# Neural-network predictions for known or invented materials (not calculations)

* La0.5Bi0.5ScO3/NaTaO3 on SrHf0.5Ge0.5O3(001): an ML model of a dielectric-dependent hybrid with spin–orbit coupling (remark: this method failed a lab check) barrier height for electrons going from La0.5Bi0.5ScO3 to NaTaO3 -0.46 eV
* Lu2MnSe4 [Fd-3m], (310) surface: ML-RPBE RPBE adsorption energy of H 0.53 eV
* CsCeCdSe3 [Cmcm]: ML-r2SCAN+rVV10 CBM effective mass 15.5 mₑ
* RbGe2Se3 [No. 71], (001) facet: ML-r2SCAN+rVV10 surface energy per unit area 0.26 J/m²
* Sc4Hf4C7 [P2/m]: ML-r²SCAN bulk modulus B0 171 GPa
* Y3Au2–Si (111) interface, with S segregation: ML-r2SCAN with HSE06 band edges (remark: this method failed a lab check) n-type Schottky barrier 0.34 eV
* YNi3–BP (001) interface: ML-r²SCAN interfacial energy γ 0.39 J/m²
* In0.0625Al0.9375As/Si on Si(001): ML-HSE06 with spin–orbit coupling (remark: this method failed a lab check) barrier height for holes going from In0.0625Al0.9375As to Si 0.03 eV
* Hf3ZrTe2O6 [No. 146], oxygen-site nitrogen, at the allowed chemical potentials that minimize its formation energy: ML-r2SCAN with HSE06 band edges (remark: further charges may be stable) defect formation energy E^f for a mid-gap Fermi level 0.15 eV
* YGa2 (0001) (P6/mmm)/MgO (100) (Fm-3m) interface, fit 2: ML-r2SCAN+rVV10 with HSE06 band edges (remark: this method failed a lab check) n-type Schottky barrier 2.02 eV
* GeAu [No. 212]: ML-HSE06 estimated Eg 0.00 eV
* CsWO2F3 [No. 74]: ML-r²SCAN bulk modulus B0 25.2 GPa
* SmY7N8 [No. 225]: ML-r²SCAN (remark: 4f levels left out) estimated Eg 0.48 eV
* ZnWO4 (110) (P2/c)/Bi2Ti4O11 (201) (C2/c) heterojunction: ML-r2SCAN+rVV10 with HSE06 band edges barrier height for holes going from ZnWO4 to Bi2Ti4O11 -0.75 eV
* Ta16.2Al11.5Nb4.1O68.2 glass: ML-r²SCAN (remark: a learned potential made the glass) static relative permittivity 14.0
* Be2HgZn2Te5 [No. 119], T/K = 300: ML-r2SCAN+rVV10 lattice thermal conductivity without isotope scattering 3.4 W m-1 K-1